Surrogate-model predictions

* wurtzite GaN (P63mc), Fe on Ga's site next to Hf on Ga's site: estimated HSE06 hybrid DFT binding energy (positive if they attract) (Fe_Ga(-1) + Hf_Ga(+1) → Fe_Ga–Hf_Ga(0)) 0.7 eV
* baddeleyite-type HfO2, B on the Hf site paired with an O self-interstitial: ML-predicted HSE06 hybrid DFT binding energy (positive if they attract) (B_Hf(0) + O_i(+1) → B_Hf–O_i(+1)) 1.86 eV